ZnxCd1−xTe (x = 0.0625)–CdTe heterointerface, (001) orientation, at the in-plane lattice constant of Zn0.1875Cd0.8125Te by ML-HSE06+SOC -> predicted band gap of CdTe 1.26 eV